Within ML-hybrid DFT (HSE06), As at the S position (As_S) in hexagonal GaS (gallium(II) sulfide) in P6_3/mmc (remark: further charges may be stable) is found to have a donor level (1+/0) above Ev of 0.12 eV.

Cl at the O position (Cl_O) in monoclinic Hf3O3N2 in Cm was studied in ML-hybrid DFT (HSE06) (remark: further charges may be stable), where its donor level (1+/0) above Ev equals 3.71 eV.

A native N interstitial (N_i) in monoclinic La4N2S3 in C2/m was studied in ML-hybrid DFT (HSE06) (remark: further charges may be stable), where its donor level (1+/0) above Ev equals 1.29 eV.

N on the Ge site (N_Ge) in chalcopyrite CaGeN2 was studied in ML-r²SCAN with HSE06 band edges (remark: further charges may be stable), where its donor level (1+/0) above Ev equals 1.89 eV.

N at the O position (N_O) in monoclinic CaZn(AsO4)F in C2/c was studied in ML-r²SCAN with HSE06 band edges (remark: further charges may be stable), where its donor level (1+/0) above Ev equals 1.37 eV.

F at the S position (F_S) in monoclinic MgLaAgS3 in P2_1/m was studied in ML-r²SCAN+rVV10 with HSE06 band edges (remark: further charges may be stable), where its donor level (1+/0) above Ev equals 1.84 eV.

Within ML-r²SCAN+rVV10 with HSE06 band edges, Pm at the vanadium position (Pm_V) in monoclinic V2S3(SeS3)2 in P2_1/c (remark: further charges may be stable; 4f levels left out) is found to have a donor level (1+/0) above Ev of 0.41 eV.

Within ML-hybrid DFT (HSE06), a H interstitial (H_i) in rhombohedral Sb2Te2S in R-3m (remark: further charges may be stable) is found to have a donor level (1+/0) above Ev of 0.42 eV.

Interstitial Sr in Sr3Gd6Th2S2O14 in P-1 was studied in ML-hybrid DFT (HSE06) (remark: further charges may be stable), where its donor level (1+/0) above Ev equals 3.93 eV.

Within ML-DD-RSH-CAM, Nb on Hf's site in Hf3ZrS8 in R-3m (remark: further charges may be stable) is found to have a donor level (1+/0) above Ev of 1.04 eV.

Within ML-r²SCAN with HSE06 band edges, an O vacancy defect (Vac_O) in orthorhombic Ba3Ca4O7 in Immm (remark: further charges may be stable) is found to have a donor level (1+/0) above Ev of 3.67 eV.

Within ML-DD-RSH-CAM, Sm at the Sr position (Sm_Sr) in monoclinic Sr2SiO4 (strontium orthosilicate) in P2_1/c (remark: further charges may be stable; 4f levels left out) is found to have a donor level (1+/0) above Ev of 7.07 eV.

S vacancy in Ba2V2S6 in P21/c was studied in ML-r²SCAN+rVV10 with HSE06 band edges (remark: further charges may be stable), where its donor level (1+/0) above Ev equals 1.30 eV.

Within ML-r²SCAN with HSE06 band edges, Mg at the Cu position (Mg_Cu) in rhombohedral CuScO2 (copper scandium oxide) in R-3m (remark: further charges may be stable) is found to have a donor level (1+/0) above Ev of 2.62 eV.

Within ML-hybrid DFT (HSE06), Br at the O position (Br_O) in orthorhombic Mg2SiO4 (magnesium orthosilicate) in Imma (remark: further charges may be stable) is found to have a donor level (1+/0) above Ev of 6.36 eV.

A native S interstitial (S_i) in hexagonal Rb3S2F in P6_3/m was studied in ML-hybrid DFT (HSE06) (remark: further charges may be stable), where its donor level (1+/0) above Ev equals 0.31 eV.